Compound  Space group  Functional  Universal anisotropy index
Sr3Rh2F4  C2/m  ML-r²SCAN  0.8
MnRhO4  P2_1/c  ML-r²SCAN+U  2.2
N2TeSe2  C2/m  ML-r²SCAN+rVV10  7
Ba3Co2NbO9  C2  ML-r²SCAN+U  0.4
Nb18SiAgIr2Pt2  Pm-3  ML-r²SCAN  0.5
SrPd3Si5  Pmmn  ML-r²SCAN  0.6
BaCuV2O7  P2_1/c  ML-r²SCAN  0.8
Sr2Pd3Si3  Pmmn  ML-r²SCAN  0.24